Neural-network predictions for materials that may not exist

When amorphous (In2O3)0.274(SnO2)0.42(ZnO)0.166(ZrO2)0.14 is calculated with ML-r2SCAN with HSE06's shift (remark: a learned potential made the glass; this method failed a lab check), the predicted Tauc gap is 2.54 eV.

When AlInAs2(001) [zincblende (100)]/HgCdTe2(100) [zincblende (110)] is calculated with ML-r2SCAN+rVV10 with HSE06 band edges, the valence offset (film less substrate) is 0.09 eV.

We ran ML-r2SCAN+rVV10 on cubic LiCrCoGe (F-43m, no. 216) and found that its bulk modulus is 122 GPa.

We ran ML-DFT-HSE06 on cubic MnSn3O4 (Fm-3m, no. 225) and found that its predicted band gap is 1.50 eV.

When the (001) surface of orthorhombic NaBaBr3 (Pnma, no. 62) is calculated with ML-DFT-r2SCAN, the ionization potential is 6.71 eV.

When amorphous Ge5Si45Te24Se26 (at.%) is calculated with ML-r2SCAN+rVV10 (remark: a learned potential made the glass), the density is 3.77 g/cm³.

We ran ML-DFT-r2SCAN on a neutral Mo vacancy in Mo2SiC (P63/mmc) (Mo-rich) and found that its formation energy is 1.07 eV.

We ran ML-r2SCAN+rVV10 on a CaAg(010)/ZnO(0001)A junction (remark: this method failed a lab check) and found that its work of separation is 2.24 J/m².

We ran ML-DFT-r2SCAN on the ZnO(000-1)–Pd3Sn interface and found that its interface energy is 1.27 J/m².

We ran ML-DFT-r2SCAN on the (211) surface of Nb12CrGe3 (Fm-3) and found that its work function is 3.83 eV.

We ran ML-DFT-r2SCAN on the Sb3Au–ZrO2 interface (remark: a learned potential made the glass) and found that its unrelaxed work of separation is 0.34 J/m².

We ran ML-r2SCAN with HSE06's shift on amorphous (SiO2)0.727(ZrO2)0.203(P2O5)0.07 (remark: a learned potential made the glass; this method failed a lab check) and found that its predicted Tauc gap is 6.07 eV.

When the (102) surface of defect chalcopyrite ZnIn2Te4 is calculated with an ML model of the study of adsorption in HSE06+D4 (starting from r2SCAN+rVV10's structures), the adsorption energy of S by HSE06+D4 is 0.24 eV.

We ran ML-r2SCAN+rVV10 on a two-layer CrCuP2Se6 slab (remark: this method failed a lab check) and found that its work of separation is 0.274 J/m².

We ran ML-DFT-r2SCAN on rhombohedral La2ScPt (R-3m, no. 166) and found that its formation energy is -0.61 eV/atom.

When V3Tc on amorphous Al2O3 is calculated with ML-DFT-r2SCAN (remark: a learned potential made the glass; this method failed a lab check), the effective work function is 3.96 eV.

We ran ML-DFT-r2SCAN on Pd5AgSi (P4/mmm) and found that its shear modulus is 49 GPa.

We ran an ML model of a dielectric-dependent hybrid + SOC on the PbGeO3/NaSbO3 heterojunction (substrate: PbTiO3(001)) (remark: this method failed a lab check) and found that its hole barrier from the first layer into the second is 1.49 eV.

When the (01-18) surface of rhombohedral SrGe3S4 (R-3m, no. 166) is calculated with ML-r2SCAN+rVV10, the ionization potential is 4.18 eV.

When tetragonal Hf3SnO8 (I-42m, no. 121) is calculated with ML-DFT-r2SCAN, the static dielectric constant is 56.5.

We ran ML-DFT-r2SCAN on the (100) surface of Pb2CdPtO6 (Cmmm) and found that its surface energy is 0.66 J/m2.

We ran ML-r2SCAN+rVV10 on the Pb(111)–1L-InSe interface and found that its unrelaxed work of separation is 0.35 J/m².

When the InGaP2(001)–ZrRu2 interface is calculated with ML-r2SCAN with HSE06 band edges (remark: this method failed a lab check), the electron barrier is 0.68 eV.

When Cr(110) deposited on CdF2(111) is calculated with ML-r2SCAN+rVV10 with HSE06 band edges, the electron barrier is 0.17 eV.

When the (01-1) surface of Ca3Ge2Si(BO3)6 (P-1) is calculated with ML-DFT-r2SCAN, the surface energy is 0.94 J/m2.

We ran ML-DFT-r2SCAN on rhombohedral Sc2GeSe (R-3m, no. 166) and found that its bulk modulus is 79 GPa.

We ran ML-DFT-r2SCAN on In3GaS4 (Pm) and found that its formation energy is -0.71 eV/atom.

When Sr3P2O8(0001)/Al4C3(0001) is calculated with ML-r2SCAN+rVV10 with HSE06 band edges, the valence offset (film less substrate) is -3.13 eV.

We ran ML-DFT-r2SCAN on monoclinic LaLu15Zr16O56 (C2, no. 5) and found that its bulk modulus is 176 GPa.

We ran ML-r2SCAN+rVV10 on tetragonal Zn9Se8Cl2 (P42/nmc, no. 137) and found that its hole mass is 0.85 m_e.

When SnCF8 (Cm) is calculated with ML-r2SCAN+rVV10, the shear modulus is 7.8 GPa.

We ran ML-DFT-r2SCAN on triclinic Nd2W4O15 (P-1, no. 2) and found that its hole mass is 12.1 m_e.